formula, symmetry, case, functional, result
Y3InC2, Cmcm, (130)-oriented surface, ML-DFT (r2SCAN), work function φ 3.24 eV
K2Ca4Nb6V2O25, P1, "K and Nb on each other's sites, charge: 0", ML-DFT (r2SCAN), formation energy of a close antisite pair 3.33 eV